Estimated by a model fitted to DFT

formula	symmetry	system	method	remark	result
4H-SiC	P63mc	Ba on C's site next to Ge on C's site	estimated DFT-HSE06	-	pairing energy (EF at the CBM, > 0 is attractive) -0.06 eV
monoclinic zirconia	-	Te-W pair (Te_O–W_Zr)	ML-predicted DFT-HSE06	-	pairing energy (Te_O× + W_Zr• → (Te_O–W_Zr)•, > 0 is attractive) 0.67 eV
ordered Hf0.5Zr0.5O2	Pc	Ca diffusing interstitially, ordered ferroelectric, q=+2	ML-estimated DFT-HSE06	-	migration barrier 2.19 eV
alpha-quartz silica	P3221	Al-Fe pair (Al_Si–Fe_Si)	estimated DFT-HSE06	shallow levels aren't counted	(−/2−) double acceptor level above the valence band 3.65 eV
corundum (alumina)	-	Li-Sn pair (Li_Al–Sn_Al)	surrogate DFT-HSE06	shallow levels aren't counted	(−/3−) transition level below the conduction band 1.4 eV
monoclinic hafnium oxide	-	Y-O pair (Y_Hf–O_i)	ML-DFT-HSE06	-	pairing energy (Y_Hf× + O_i•• → (Y_Hf–O_i)••, > 0 is attractive) 0.72 eV
silicon	Fd-3m	Br diffusing interstitially, diamond-cubic, q=+3	ML-estimated DFT-HSE06	-	migration barrier 2.07 eV